Surrogate-model predictions

alpha-Al2O3 (No. 167), Ti(Al)–Cd(Al) center
functional: ML-estimated HSE
association energy (energy released on pairing) for neutral defects: 3.72 eV